Surrogate-model predictions

1. α-quartz SiO2 (P3221), nearest-neighbour configuration of a single P atom replacing O and one Mg atom in place of a host Si atom: surrogate HSE06 defect-pair binding energy for Mg_Si(-2) + P_O(-1) → Mg_Si–P_O(-3) -1.34 eV
2. 4H-SiC, nearest-neighbour pair of the Ge_Si substitutional defect and the S_Si substitutional defect: surrogate HSE06 complex binding energy with E_F at mid-gap 0 eV
3. β-Ga2O3, C at an O site paired with Mo replacing a Ga atom: ML-HSE06 complex binding energy with E_F at mid-gap -0.17 eV
4. BN (F-43m), C_N-Hf_B pair: ML-estimated HSE06 pair binding energy at total charge +1 0.3 eV
5. diamond, nearest-neighbor pair of a H_i interstitial and P at a C site: ML-predicted HSE06 binding energy in the neutral charge state 2.38 eV
6. ZnTe (F-43m), Nb-on-Zn substitution adjacent to a single Be atom replacing Zn: ML-HSE06 stabilization energy of the pair in Be_Zn(0) + Nb_Zn(0) → Be_Zn–Nb_Zn(0) 0.1 eV
7. alpha-quartz GeO2 (P3121), N replacing an O atom paired with interstitial Cr: ML-HSE06 binding energy (positive if they attract) (N_O(0) + Cr_i(+1) → N_O–Cr_i(+1)) 2.39 eV
8. silicon, Pd on the Si sublattice in the first coordination shell of an extra Fe atom between lattice sites: ML-HSE06 energy gain upon Pd_Si(-1) + Fe_i(0) → Pd_Si–Fe_i(-1) 0.88 eV
9. baddeleyite (ZrO2), tungsten substituting for zirconium next to an extra, interstitial iron atom: ML-HSE06 binding energy (positive if they attract) (Fermi level at the conduction band's bottom) 0.65 eV
10. cubic In2O3, Al on In's site next to P on In's site: ML-predicted HSE06 binding energy for all-neutral constituents 0.24 eV
11. wurtzite GaN (P63mc), 1NN complex of In substituting for Ga with the O_i defect: ML-estimated HSE06 binding energy for all-neutral constituents -0.09 eV
12. cubic BAs, Mg_B substitutional defect as a nearest neighbour of the C-on-As substitution: ML-predicted HSE06 Fermi-level-dependent binding energy at the valence band's top 0.66 eV
13. HfZrO4 (Pc), vacancy left by a missing Zr atom and Sc substituting for Zr side by side, an ordered alloy: surrogate HSE06 fixed-charge binding energy for Sc_Zr(-1) + v_Zr(-4) → Sc_Zr–v_Zr(-5) -0.48 eV
14. wurtzite ZnO, nearest-neighbour pair of the Al_Zn substitutional defect and the Ge_Zn substitutional defect: ML-predicted HSE06 binding energy evaluated at mid-gap -0.97 eV
15. α-Al2O3, nearest-neighbour pair of the Ti_Al substitutional defect and an extra Ni atom between lattice sites: ML-predicted HSE06 binding energy of the complex formed via Ti_Al(+1) + Ni_i(+1) → Ti_Al–Ni_i(+2) -0.33 eV
16. hexagonal La2O3, As on the O sublattice directly beside the Fe_i defect: surrogate HSE06 binding energy (attraction positive) for As_O(0) + Fe_i(+2) → As_O–Fe_i(+2) 0.95 eV
17. zinc-blende ZnS (F-43m), N on S's site next to a vacancy of Zn: ML-estimated HSE06 energy gain upon N_S(0) + v_Zn(0) → N_S–v_Zn(0) 1 eV
18. germanium, K_i defect next to the F_i defect: ML-HSE06 neutral binding energy 1.33 eV
19. monoclinic HfO2, I on O's site next to S on O's site: surrogate HSE06 defect-pair binding energy for I_O(+1) + S_O(+4) → I_O–S_O(+5) 0.38 eV
20. wurtzite AlN, nearest-neighbor pair of substitutional C on the N sublattice and an As atom occupying a N site: ML-HSE06 pair binding energy at total charge 0 0.74 eV
21. InGaZnO4 (P2/m), complex of oxygen on the zinc site and a missing oxygen atom, an ordered alloy: ML-HSE06 charge-neutral pair binding energy 2.35 eV
22. CuAu-I ordered InGaAs2 (P-4m2), Zr at a Ga site next to a missing As atom, an ordered alloy: estimated HSE06 energy released by the reaction Zr_Ga(+1) + v_As(+1) + e⁻ → Zr_Ga–v_As(+1) 0.12 eV
23. zircon-type ZrSiO4, nearest-neighbour pair of Ag substituting for Zr and Mg at a site normally held by Zr: ML-predicted HSE06 association energy for Ag_Zr(-1) + Mg_Zr(0) → Ag_Zr–Mg_Zr(-1) 0.78 eV
24. Si2N2O (Cmc21), one Cu atom in an interstitial position as a nearest neighbour of an empty O lattice site: ML-predicted HSE06 binding energy for all-neutral constituents 2.22 eV
25. MgO (Fm-3m), Cl_O-Mn_i pair: ML-estimated HSE06 neutral-state association energy 1.13 eV
26. cubic Y2O3 (Ia-3), Sr at an Y site beside Ge on the Y site: ML-HSE06 binding energy (positive if they attract) (Ge_Y(+1) + Sr_Y(0) → Ge_Y–Sr_Y(+1)) 0.65 eV
27. zinc-blende InP, first-neighbour pair formed by one W atom in place of a host In atom and the V_P defect: ML-HSE06 binding energy evaluated at the conduction band's bottom 1.25 eV
28. wurtzite BeO, As_Be-Y_Be complex: ML-predicted HSE06 binding energy associated with As_Be(+1) + Y_Be(+1) → As_Be–Y_Be(+2) -0.53 eV
29. rhombohedral perovskite LaAlO3, arsenic substituting for oxygen next to sodium substituting for lanthanum: estimated HSE06 binding energy (positive if they attract) (As_O(0) + Na_La(-2) → As_O–Na_La(-2)) 0.44 eV
30. bulk 2H-WSe2, complex of a Cu_W substitution and interstitial fluorine: estimated HSE06 binding energy (positive if they attract) (Cu_W(0) + F_i(-1) → Cu_W–F_i(-1)) 0.27 eV